Properties predicted by machine learning for possibly hypothetical materials (not calculations):

| crystal | symmetry | system | functional | remark | result |
|---|---|---|---|---|---|
| Pnma TiB(001) on Fm-3m K2PtCl6(100) | - | - | ML-r2SCAN+rVV10 | this method failed a lab check | work of separation 1.24 J m⁻² |
| Ba2Pd6CuP (barium palladium copper phosphide) | R-3m, #166 | - | ML-r²SCAN | - | predicted E_g 0.00 eV |
| NaPaV2O8 (sodium protactinium vanadium oxide) | P-3m1, #164 | - | ML-r²SCAN | - | average electron effective mass 2.75 m0 |
| Co3InSnS2 (cobalt indium tin sulfide) | R-3m, #166 | F at the S position, at the allowed chemical potentials that minimize its formation energy | ML-r2SCAN with HSE06 band edges | further charges may be stable | formation energy with the Fermi level at midgap 1.61 eV |
| Au-Zn-In compound Au8Zn3In2 | Cmmm, #65 | - | ML-r²SCAN | - | predicted E_g 0.00 eV |
| RbAl2GeAs(10-13) slab | P3m1, #156 | - | ML-r2SCAN+rVV10 | - | surface energy σ 0.56 J m⁻² |
| cadmium sulfide (CdS) | P63mc, #186 | Cd vacancy diffusion, ion charge: 2, path: the easiest | ML-r2SCAN+rVV10 on a learned potential's paths | - | migration barrier E_m 0.82 eV |
| Ca3Sc7Co2Si7 (calcium scandium cobalt silicide) | Cmce, #64 | - | ML-r²SCAN | - | predicted E_g 0.00 eV |
| silver (Ag) | - | dilute Sc dopant | ML-r²SCAN | - | enthalpy of solution from the pure element -0.50 eV |
| R-3m CdCN2(01-12) on P4/nmm BiOI(001) | - | - | ML-r2SCAN+rVV10 | this method failed a lab check | work of separation 0.28 J m⁻² |
| amorphous SiO2/HfO2 gate stack with 75% W–25% In oxide dipole layer | - | - | ML-r²SCAN | a learned potential made the glass; this method failed a lab check; the HfO2 is largely crystalline | ΔV_th -0.209 V |
| amorphous SiO2–La2O3–B2O3 (61.1 mol% SiO2, 28.5 mol% La2O3, 10.4 mol% B2O3) | - | - | ML-r2SCAN+rVV10 | a learned potential made the glass | density 4.29 g cm⁻³ |
| amorphous As53Te12Se35 (at.%) | - | - | an ML model of a learned potential | - | density 4.53 g cm⁻³ |
| Ca2PtN2 (calcium platinum nitride) | I4/mmm, #139 | for T = 300 K | ML-r²SCAN | - | k_L (no isotope scattering) 10.4 W m-1 K-1 |
| YGa on AlN(000-1) | - | - | ML-r2SCAN with HSE06 band edges | this method failed a lab check | n-type Schottky barrier height 2.32 eV |
| Ca-Cu-Zn compound Ca3Cu2Zn4 | C2/m, #12 | - | ML-r²SCAN | - | ρ(300 K) 17.6 μΩ cm |
| two-layer ScAgP2S6 slab | - | - | ML-r2SCAN+rVV10 | this method failed a lab check | work of separation 0.242 J m⁻² |
| Mg3F10 (magnesium fluoride) | Cmmm, #65 | - | ML-r2SCAN+U | - | ΔH_f -2.55 eV atom⁻¹ |
| Ti7WC8 (titanium tungsten carbide) | P4332, #212 | (310) surface | ML-r²SCAN | - | workfunction 4.07 eV |
| SbTi3N(110) slab | Pm-3m, #221 | - | ML-RPBE | - | ΔE_NH2* (RPBE) -1.50 eV |
| Er5Y3C (erbium yttrium carbide) | P63/mcm, #193 | (0001) surface | ML-r²SCAN | - | surface energy σ 1.07 J m⁻² |
| Sr-Mg-Ni compound SrMg2Ni2 | I4/mmm, #139 | - | ML-r²SCAN | - | bulk modulus 53 GPa |
| amorphous ZrO2–Na2O–Li2O (88.9 mol% ZrO2, 6.1 mol% Na2O, 5 mol% Li2O) | - | - | ML-r2SCAN+rVV10 | a learned potential made the glass | density 5.09 g cm⁻³ |
| Sc4GeSiC2 | P-6m2, #187 | - | ML-r²SCAN | - | predicted E_g 0.00 eV |
| BaLa4Bi7Os14O48 | P1, #1 | - | ML-r²SCAN | - | unscreened plasma frequency 0.74 eV |
| KIn(SeO3)2 | Pnma, #62 | - | ML-r²SCAN | - | average electron effective mass 0.81 m0 |
| ML BiOI in contact with VSe2 | - | - | ML-r2SCAN+rVV10 with HSE06 band edges | this method failed a lab check | n-type Schottky barrier height 0.38 eV |
| distrontium silicide (Sr2Si) | Pnma, #62 | Nb at the Si position | ML-r2SCAN with HSE06 band edges | further charges may be stable | transition level ε(0/1+) measured from the VBM 0.45 eV |
| MgMo2O5 (magnesium molybdenum oxide) | Cmcm, #63 | - | ML-r2SCAN+U | - | average electron effective mass 4.0 m0 |
| Li-Mg-Zn compound LiMg3Zn | Cmcm, #63 | (010) surface | ML-RPBE | - | energy of oxygen adsorption with the revised Perdew–Burke–Ernzerhof (RPBE) functional -1.74 eV |
| amorphous Ge60Hf23Ti17 oxide | - | - | ML-r2SCAN+rVV10 | a learned potential made the glass | density 5.08 g cm⁻³ |
| Hf3ZrS8 (hafnium zirconium sulfide) | R-3m, #166 | Nb at the Zr position | ML-HSE06 | further charges may be stable | transition level ε(0/1+) measured from the VBM 1.08 eV |